Surrogate-model predictions

Calculations on Ti9Se2(010) [Pbam] on a TaN(10-10) [P-62m] substrate with ML-estimated r²SCAN+rVV10 yield an interfacial work of separation of 3.4 J/m².
With ML-estimated r²SCAN+rVV10, we obtain for Ti3AlC(111) [Pm-3m] on a Mg4Nb2O9(0001) [P-3c1] substrate (remark: this method failed a lab check: work of separation) an interfacial work of separation of 2.3 J/m².
With ML-estimated r²SCAN+rVV10, we obtain for a Ni(001) coating on diamond-type C(001) (remark: this method failed its lab check) an interfacial work of separation of 3.7 J/m².
Calculations on K2MgH4(001) [I4/mmm] on a KNbO3(100) [Amm2] substrate with ML-estimated r²SCAN+rVV10 yield an interfacial work of separation of 0.3 J/m².
Calculations on NiSb2(010) [Pnnm] on a NdBO3(100) [Pnma] substrate with ML-estimated r²SCAN+rVV10 (remark: this method failed a lab check: work of separation) yield an interfacial work of separation of 0.7 J/m².
With ML-estimated r²SCAN+rVV10, we obtain for P-3m1 La2O3(0001) on P63/mmc InGaO3(0001) an interfacial work of separation of 1.2 J/m².
With ML-estimated r²SCAN+rVV10, we obtain for Nb4N5(100) [I4/m] on a Cd(10-10) [P63/mmc] substrate an interfacial work of separation of 1.3 J/m².
Calculations on AgAlSe2(110) [I-42d] on a CaO(100) [Fm-3m] substrate with ML-estimated r²SCAN+rVV10 yield an interfacial work of separation of 0.7 J/m².
Calculations on Fd-3m NdPt2(111) on Fm-3m LiF(100) with ML-estimated r²SCAN+rVV10 (remark: this method failed a lab check: work of separation) yield an interfacial work of separation of 0.6 J/m².
With ML-estimated r²SCAN+rVV10, we obtain for MnTiO3(0001) [R-3] on an Al4CO4(110) [Cmc21] substrate an interfacial work of separation of 1.5 J/m².
Calculations on WTe2(001) [Pmn21] on a SrS(100) [Fm-3m] substrate with ML-estimated r²SCAN+rVV10 (remark: this method failed a lab check: work of separation) yield an interfacial work of separation of 0.4 J/m².
With ML-estimated r²SCAN+rVV10, we obtain for Pm-3m TmIn3(110) on F-43m ZnSe(110) (remark: this method failed a lab check: work of separation) an interfacial work of separation of 1 J/m².
With ML-estimated r²SCAN+rVV10, we obtain for Mo3Ge(100) [Pm-3n] on a HfMo2(100) [Fd-3m] substrate an interfacial work of separation of 5.2 J/m².
With ML-estimated r²SCAN+rVV10, we obtain for Hf3Ge2(111) [P4/mbm] on a Ta3B2(100) [P4/mbm] substrate an interfacial work of separation of 3.8 J/m².
Calculations on NaErS2(10-14) [R-3m] on a CoAsS(100) [Pca21] substrate with ML-estimated r²SCAN+rVV10 yield an interfacial work of separation of 0.7 J/m².
Calculations on a Co(0001) coating on LaAlO3(10−14) with ML-estimated r²SCAN+rVV10 (remark: this method failed a lab check: a work of adhesion's change between two substrates) yield an interfacial work of separation of 1.4 J/m².